Machine-learning estimates, not calculations

Compound & Method & Ideal work of separation [J m⁻²] \\
\hline
Cu$_{2}$SnTe$_{3}$(121) [Imm2] on MoO$_{2}$(10$\bar{1}$) [P2$_{1}$/c] & estimated r²SCAN+rVV10 & 0.83 \\
R-3m PdCoO2(0001) on P63/mmc Re(10-11) & estimated r²SCAN+rVV10 & 6.07 \\
MoGe$_{2}$(001) [Pnma] on Nb$_{5}$B$_{6}$(010) [Cmmm] & estimated r²SCAN+rVV10 & 4.47 \\
ZnGeN$_{2}$(010) [Pna2$_{1}$] on MgGeN$_{2}$(010) [Pna2$_{1}$] & estimated r²SCAN+rVV10 & 3.86 \\